Estimated by a model fitted to DFT

monoclinic HfO2, Al_Hf-Cu_i complex by ML-estimated HSE06 (remark: shallow levels aren't counted) => ε(+2/+1) referenced to the valence band edge 0.81 eV
crystalline InGaZnO4, with Ga and Zn ordered in rows, Mn_Zn substitutional defect as a nearest neighbour of B occupying one In site by estimated HSE06 => binding energy of the +2 complex 0.39 eV
zinc-blende GaAs, Cu_i defect next to Al occupying one Ga site by surrogate HSE06 => association energy for Al_Ga(0) + Cu_i(+1) → Al_Ga–Cu_i(+1) 0.07 eV
ceria (CeO2), C at a site normally held by O adjacent to interstitial F by estimated HSE06 (remark: shallow levels aren't counted) => -1/-3 ionization level above the VBM 3.06 eV
hexagonal La2O3, 0 state of the Se interstitial by surrogate r2SCAN => energy barrier for diffusion (excluding formation) 0.75 eV
4H-SiC, potassium atom at an interstitial site beside gallium at a silicon site by ML-estimated HSE06 => charge-neutral pair binding energy 3.59 eV
diamond-cubic Ge (space group Fd-3m), Be at a Ge site next to In at a Ge site by ML-predicted HSE06 => neutral complex dissociation energy 0.03 eV
quartz-type GeO2, beryllium replacing a germanium atom next to a missing germanium atom by ML-HSE06 => binding energy of the pair in charge state -4 -1.28 eV
2H-MoS2 (space group P63/mmc), O_S-Y_Mo complex by surrogate HSE06 => neutral complex dissociation energy 0.82 eV
zinc-blende GaP, Cl at a site normally held by P in the first coordination shell of O occupying one P site by ML-predicted HSE06 (remark: shallow levels aren't counted) => transition level above valence band (+1/0) 1.74 eV
wurtzite AlN (space group P63mc), B at a site normally held by Al with one C atom in place of a host Al atom as its nearest neighbour by estimated HSE06 => binding energy (positive if they attract) (between neutral defects) 0.78 eV
ZrO2, diffusing C interstitials with charge 0, monoclinic by ML-predicted r2SCAN => energy barrier for diffusion (excluding formation) 1.98 eV
theta-Al2O3, Be-on-Al substitution adjacent to the Al monovacancy by surrogate HSE06 => complex binding energy for total charge -3 -0.6 eV
wurtzite GaN, Ti_Ga-Fe_i pair by ML-predicted HSE06 => binding energy (positive if they attract) (Ti_Ga(+1) + Fe_i(0) → Ti_Ga–Fe_i(+1)) 0.44 eV
diamond cubic Si (space group Fd-3m), Ag on the Si sublattice and B on the Si sublattice side by side by ML-estimated HSE06 => pair binding energy at total charge +1 0.73 eV
zinc-blende ZnTe, C on Te's site next to interstitial Na by ML-predicted HSE06 => binding energy (positive if they attract) (between neutral defects) 2.46 eV
zinc-blende AlAs, vacancy-mediated N_As (V_As partner) carrying total charge +1 by ML-predicted HSE06 => activation energy for migration 2.69 eV
rhombohedral LaAlO3, Mg on Al's site next to S on O's site by ML-HSE06 (remark: shallow levels aren't counted) => transition level for +5/+3 relative to the VBM 0.81 eV
bixbyite In2O3, Ba interstitial carrying total charge +2 by ML-r2SCAN => migration barrier 1.99 eV
ZnS (space group F-43m), Mo migration by the interstitial mechanism, zinc-blende, charge +3 by ML-predicted r2SCAN => hopping barrier for long-range diffusion 1.34 eV
hafnon, HfSiO4, nearest-neighbor pair of a Fe atom occupying a Si site and As at a Si site by ML-estimated HSE06 => energy gain upon As_Si(-3) + Fe_Si(-2) → As_Si–Fe_Si(-5) -1.46 eV
α-quartz SiO2, C_O substitution paired with an iodine atom occupying an oxygen site by surrogate HSE06 (remark: shallow levels aren't counted) => transition level above valence band (+3/+2) 1.07 eV
anatase TiO2, Mo on Ti's site next to W on Ti's site by surrogate HSE06 (remark: shallow levels aren't counted) => +2/+1 charge-state transition energy above the VBM 3.31 eV
In0.5Ga0.5As, with In and Ga in alternate (001) planes (the real alloy is mostly random), interstitial Sn atom with charge 0 by surrogate r2SCAN => migration energy 0.55 eV
cubic BAs, 1NN complex of the Si_B substitutional defect with substitutional Ti on the B site by ML-HSE06 => complex binding energy with E_F at the conduction band's bottom 0.14 eV
2H-WSe2, interstitial Cr next to interstitial O by surrogate HSE06 (remark: shallow levels aren't counted) => transition level above valence band (+2/0) 0.53 eV
wurtzite ZnO, single S atom replacing O immediately neighbouring the Hf-on-Zn substitution by ML-predicted HSE06 => pair binding energy (Hf_Zn(+2) + S_O(0) → Hf_Zn–S_O(+2)) -0.25 eV
HfZrO4 (space group Pc), S at a site normally held by O adjacent to Cd on the Zr sublattice, an ordered alloy by ML-estimated HSE06 => binding energy of the neutral pair 3.67 eV
rhombohedral lithium tantalate, diffusion of interstitial vanadium, q = +5 by ML-estimated r2SCAN => migration barrier 2.77 eV
zinc-blende InP, complex of an Ag atom occupying an In site and a C atom occupying a P site by ML-predicted HSE06 (remark: shallow levels aren't counted) => transition level above valence band (-2/-3) 1.18 eV
rock-salt MgO, nearest-neighbour pair of the Lu-on-Mg substitution and the Re_Mg substitutional defect by ML-estimated HSE06 (remark: shallow levels aren't counted) => transition level above valence band (+2/+1) 4.34 eV
CdTe, interstitially diffusing Mo in charge state +3, zinc-blende by surrogate r2SCAN => migration enthalpy 1.01 eV